Machine-learning estimates, not calculations

beta-Ga₂O₃, La_Ga-Oᵢ pair by ML-predicted DFT-HSE06 (remark: shallow levels aren't counted) => (+/2+) charge transition level above the VBM 0.62 eV